Surrogate-model predictions for real and hypothetical materials:

Task: estimate the ML-DFT-r2SCAN result for a-SiO₂/(Sr,Sn)Ox/a-HfO₂ (Sr:Sn = 75:25 in the interlayer) (remark: a learned potential made the glass; this method failed a lab check; the HfO2 is largely crystalline).
Answer: threshold voltage shift ΔVth -0.914 V

Task: estimate the ML-DFT-r2SCAN result for amorphous SiO2/HfO2 with an oxide layer of 50% Ho and 50% Tc (remark: a learned potential made the glass; this method failed a lab check; the HfO2 is largely crystalline).
Answer: threshold voltage shift ΔVth -0.262 V

Q: What does ML-DFT-r2SCAN give for a-SiO₂/(Ba,V)Ox/a-HfO₂ (Ba:V = 50:50 in the interlayer) (remark: a learned potential made the glass; this method failed a lab check; the HfO2 is largely crystalline)?
A: The threshold voltage shift ΔVth is -0.775 V.

Q: What does ML-DFT-r2SCAN give for a-SiO₂/(Ac,Lu)Ox/a-HfO₂ (Ac:Lu = 75:25 in the interlayer) (remark: a learned potential made the glass; this method failed a lab check; the HfO2 is largely crystalline)?
A: The threshold voltage shift ΔVth is -0.511 V.

Task: estimate the ML-DFT-r2SCAN result for a-SiO₂/a-HfO₂ (Mo oxide layer, 3.6×10¹⁴ cations cm⁻²) (remark: a learned potential made the glass; this method failed a lab check; the HfO2 is largely crystalline).
Answer: threshold voltage shift ΔVth -0.245 V

Task: estimate the ML-DFT-r2SCAN result for amorphous SiO2/HfO2 with an oxide layer of 50% B and 50% Yb, at 10.9×10¹⁴ cations/cm² (remark: a learned potential made the glass; this method failed a lab check; the HfO2 is largely crystalline).
Answer: threshold voltage shift ΔVth -0.196 V

Task: estimate the ML-DFT-r2SCAN result for a-SiO₂/(Sn,Ta)Ox/a-HfO₂ (Sn:Ta = 75:25 in the interlayer) (remark: a learned potential made the glass; this method failed a lab check; the HfO2 is largely crystalline).
Answer: threshold voltage shift ΔVth -0.092 V

Task: estimate the ML-DFT-r2SCAN result for a-SiO₂/(Ta,W)Ox/a-HfO₂ (Ta:W = 75:25 in the interlayer) (remark: a learned potential made the glass; this method failed a lab check; the HfO2 is largely crystalline).
Answer: threshold voltage shift ΔVth -0.226 V

Q: What does ML-DFT-r2SCAN give for amorphous SiO₂/HfO₂ with a mixed-oxide dipole layer (50% La, 50% W, 10.9×10¹⁴ cations/cm²) (remark: a learned potential made the glass; this method failed a lab check; the HfO2 is largely crystalline)?
A: The threshold voltage shift ΔVth is -0.418 V.

Task: estimate the ML-DFT-r2SCAN result for amorphous SiO2/HfO2 with an oxide layer of 50% B and 50% Pr (remark: a learned potential made the glass; this method failed a lab check; the HfO2 is largely crystalline).
Answer: threshold voltage shift ΔVth -0.423 V

Q: What does ML-DFT-r2SCAN give for amorphous SiO2/HfO2 with an oxide layer of Sr, at 10.9×10¹⁴ cations/cm² (remark: a learned potential made the glass; this method failed a lab check; the HfO2 is largely crystalline)?
A: The threshold voltage shift ΔVth is -1.148 V.

Task: estimate the ML-DFT-r2SCAN result for amorphous SiO2/HfO2 with an oxide layer of 50% Pb and 50% Zr (remark: a learned potential made the glass; this method failed a lab check; the HfO2 is largely crystalline).
Answer: threshold voltage shift ΔVth -0.528 V

Q: What does ML-DFT-r2SCAN give for a-SiO₂/(Zr,P)Ox/a-HfO₂ (Zr:P = 75:25 in the interlayer) (remark: a learned potential made the glass; this method failed a lab check; the HfO2 is largely crystalline)?
A: The threshold voltage shift ΔVth is -0.179 V.

Task: estimate the ML-DFT-r2SCAN result for a-SiO₂/(Rb,Tc)Ox/a-HfO₂ (Rb:Tc = 50:50 in the interlayer) (remark: a learned potential made the glass; this method failed a lab check; the HfO2 is largely crystalline).
Answer: threshold voltage shift ΔVth -1.208 V

Q: What does ML-DFT-r2SCAN give for amorphous SiO₂/HfO₂ with a mixed-oxide dipole layer (50% Mg, 50% V, 10.9×10¹⁴ cations/cm²) (remark: a learned potential made the glass; this method failed a lab check; the HfO2 is largely crystalline)?
A: The threshold voltage shift ΔVth is -0.202 V.

Task: estimate the ML-DFT-r2SCAN result for a-SiO₂/(Li,Nb)Ox/a-HfO₂ (Li:Nb = 75:25 in the interlayer) (remark: a learned potential made the glass; this method failed a lab check; the HfO2 is largely crystalline).
Answer: threshold voltage shift ΔVth -0.805 V

Task: estimate the ML-DFT-r2SCAN result for a-SiO₂/(Na,Sm)Ox/a-HfO₂ (Na:Sm = 75:25 in the interlayer) (remark: a learned potential made the glass; this method failed a lab check; the HfO2 is largely crystalline).
Answer: threshold voltage shift ΔVth -1.364 V

Q: What does ML-DFT-r2SCAN give for a-SiO₂/(Th,Sm)Ox/a-HfO₂ (Th:Sm = 75:25 in the interlayer) (remark: a learned potential made the glass; this method failed a lab check; the HfO2 is largely crystalline)?
A: The threshold voltage shift ΔVth is -0.405 V.

Task: estimate the ML-DFT-r2SCAN result for a-SiO₂/(Nd,Ti)Ox/a-HfO₂ (Nd:Ti = 75:25 in the interlayer) (remark: a learned potential made the glass; this method failed a lab check; the HfO2 is largely crystalline).
Answer: threshold voltage shift ΔVth -0.431 V

Q: What does ML-DFT-r2SCAN give for a-SiO₂/(Nb,Tb)Ox/a-HfO₂ (Nb:Tb = 75:25 in the interlayer) (remark: a learned potential made the glass; this method failed a lab check; the HfO2 is largely crystalline)?
A: The threshold voltage shift ΔVth is -0.171 V.

Q: What does ML-DFT-r2SCAN give for a-SiO₂/(Pb,Ti)Ox/a-HfO₂ (Pb:Ti = 50:50 in the interlayer) (remark: a learned potential made the glass; this method failed a lab check; the HfO2 is largely crystalline)?
A: The threshold voltage shift ΔVth is -0.487 V.

Task: estimate the ML-DFT-r2SCAN result for a-SiO₂/(Th,Nd)Ox/a-HfO₂ (Th:Nd = 75:25 in the interlayer) (remark: a learned potential made the glass; this method failed a lab check; the HfO2 is largely crystalline).
Answer: threshold voltage shift ΔVth -0.428 V

Q: What does ML-DFT-r2SCAN give for a-SiO₂/(B,Al)Ox/a-HfO₂ (B:Al = 75:25 in the interlayer) (remark: a learned potential made the glass; this method failed a lab check; the HfO2 is largely crystalline)?
A: The threshold voltage shift ΔVth is -0.107 V.

Task: estimate the ML-DFT-r2SCAN result for a-SiO₂/(Rb,Gd)Ox/a-HfO₂ (Rb:Gd = 50:50 in the interlayer) (remark: a learned potential made the glass; this method failed a lab check; the HfO2 is largely crystalline).
Answer: threshold voltage shift ΔVth -1.235 V